Output of a DFT surrogate for possibly hypothetical materials (not simulated directly)

We ran ML-r2SCAN with HSE06 band edges on the O self-interstitial in Mg2 O7 Ta2 (space group C2/m) (in the growth limit that most favours this defect) (remark: further charges may be stable) and found that its formation energy with Fermi level in mid gap is 1.4 eV.
We ran ML-r²SCAN on a-HfBTiON (20.8 at.% Hf, 10.4 at.% B, 7.3 at.% Ti, 40.6 at.% O and 20.9 at.% N) (remark: a learned potential made the glass) and found that its static dielectric constant is 20.
We ran ML-HSE06 on a learned potential's paths on Ba interstitial migration in Ba6 O8 Zr1 (space group Fm-3m) (ion charge: 2, path: the easiest) and found that its migration barrier is 1.7 eV.
We ran ML-r²SCAN on V3Pd on amorphous SiO2 (remark: a learned potential made the glass) and found that its unrelaxed work of separation is 1.3 J/m².
We ran ML-r2SCAN with HSE06 band edges on Y on Sm's site in CsSm(CO3)2 (space group C2/c) (remark: further charges may be stable; 4f levels left out) and found that its transition level above valence band (0/-1) is 5.9 eV.
We ran ML-r²SCAN on a crystalline HfW gate electrode on a-HfO2 (remark: a learned potential made the glass) and found that its unrelaxed work of separation is 3.8 J/m².
When Ba2 O11 Te2 V2 (space group P2_1/m) is calculated with ML-r²SCAN, the hole mass is 5 m_e.
We ran ML-r2SCAN+rVV10 with HSE06 band edges on 1L Bi2Te3/Bi(01-12) (remark: this method failed a lab check) and found that its electron barrier is -0.7 eV.
We ran ML-r2SCAN with HSE06 band edges on F on O's site in Ba4Hf3O10 (space group I4/mmm) (remark: further charges may be stable) and found that its transition level above valence band (+1/0) is 5.1 eV.
When the (01-12) surface plane of Ni1 O4 Tc1 (space group P3_121) is calculated with ML-r2SCAN+U, the surface energy is 0.3 J/m2.
We ran ML-HSE06 on Ce1 Hf1 O6 Sr2 (space group P-31m) and found that its predicted band gap is 4.3 eV.
We ran ML-r2SCAN+rVV10 on As2 Se5 Si1 (space group C2/m) and found that its predicted band gap is 0.8 eV.
When a-SiAlON (29.5 at.% Si, 9.3 at.% Al, 37.3 at.% O and 23.8 at.% N) is calculated with ML-r2SCAN+rVV10 (remark: a learned potential made the glass), the Young's modulus is 150 GPa.
When magnesium ultraphosphate (space group Cmce) is calculated with ML-HSE06, the predicted band gap is 7.4 eV.
When the neutral O vacancy in copper orthoborate (space group Pnnm) (at the O-rich extreme) is calculated with ML-r²SCAN, the formation energy is 3.7 eV.
When Mg1 S14 Sn2 Y6 (space group P3) is calculated with ML-r2SCAN+rVV10, the static dielectric constant is 17.
When N4 W1 Y2 (space group Fddd) is calculated with ML-r²SCAN, the predicted band gap is 1.9 eV.
We ran ML-r²SCAN on Ag6 Li1 Mg1 (space group Fm-3m) and found that its bulk modulus is 82 GPa.
We ran ML-r2SCAN+rVV10 on amorphous hafnium niobium zirconium aluminum oxide (Hf0.54Nb0.16Zr0.17Al0.13O2.015) (remark: a learned potential made the glass) and found that its Young's modulus is 137 GPa.
We ran ML-r2SCAN+rVV10 with HSE06 band edges on 1L SnS/IrTe2 (remark: this method failed a lab check) and found that its electron barrier is 1.5 eV.
We ran ML-r²SCAN on Ca10 In2 La5 Pd1 Zn6 (space group P2_1/c) and found that its shear modulus is 18 GPa.
We ran ML-r2SCAN+rVV10 on amorphous zinc gallium tin indium oxide (Zn0.57Ga0.22Sn0.13In0.08O1.28) (remark: a learned potential made the glass) and found that its density is 5.8 g/cm³.
When Mg4 Os1 Se5 Te1 (space group Pa-3) is calculated with ML-r2SCAN+rVV10, the shear modulus is 33 GPa.
We ran an ML model of a dielectric-dependent hybrid+SOC on the β-Al1.5Ga0.5O3/β-Al0.75In0.5Ga0.75O3 heterojunction, strained to β-Al1.25In0.5Ga0.25O3 (010) (remark: this method failed a lab check) and found that its electron barrier from the first layer into the second is -1.5 eV.